Estimated by a model fitted to DFT

## diamond cubic Si in Fd-3m, nearest-neighbour pair of a single Si vacancy and the Na interstitial
ML-predicted HSE06 results
remark: shallow levels aren't counted
ε(+1/0) − E_V: 0.23 eV